These calculated values have been blurred a little, so none is exact

compound & space group & system & theory & binding energy (positive if they attract) (O_C(-1) + Sn_C(0) → O_C–Sn_C(-1)) [eV] \\
\hline
cubic C & Fd-3m, #227 & Sn$_{\mathrm{C}}$-O$_{\mathrm{C}}$ associate & approximate HSE06 & 4.24 \\